According to ML-r2SCAN meta-GGA, tetragonal Sr9HfMgS19 [#81] has a static dielectric constant κ of 12.1.
At the ML-r2SCAN meta-GGA level, triclinic Li4Bi4Ti2Nb4WO25 [#1] shows a static dielectric constant κ of 53.8.
According to ML-r2SCAN+U and HSE06, monoclinic FeGaRh2O6 [#7] has a static dielectric constant κ of 15.0.
According to ML-r2SCAN and r2SCAN+rVV10, TlPaCl6 [R-3] has a static dielectric constant κ of 9.7.
According to ML-r2SCAN meta-GGA, triclinic LaTlV2Pd2O9 [#2] has a static dielectric constant κ of 15.2.
At the ML-r2SCAN and r2SCAN+rVV10 level, orthorhombic P5Se4O6 [#33] shows a static dielectric constant κ of 6.01.
According to ML-r2SCAN0, Ba2Ni(BO3)2 [Pbca] has a static dielectric constant κ of 9.4.
At the ML-HSEsol level, orthorhombic CdSiP2 (cadmium silicon diphosphide) [#33] shows a static dielectric constant κ of 11.1.
At the ML-r2SCAN and r2SCAN+rVV10 level, Be2SiS2Br4 [Ibam] shows a static dielectric constant κ of 4.11.
At the ML-r2SCAN meta-GGA level, tetragonal La2AgAlO2Te2 [#115] shows a static dielectric constant κ of 22.5.
At the ML-r2SCAN meta-GGA level, rhombohedral LiMgCl3 [#148] shows a static dielectric constant κ of 7.8.
At the ML-r2SCAN and HSE06 level, orthorhombic Ba2Li8TiSnO10 [#60] shows a static dielectric constant κ of 13.7.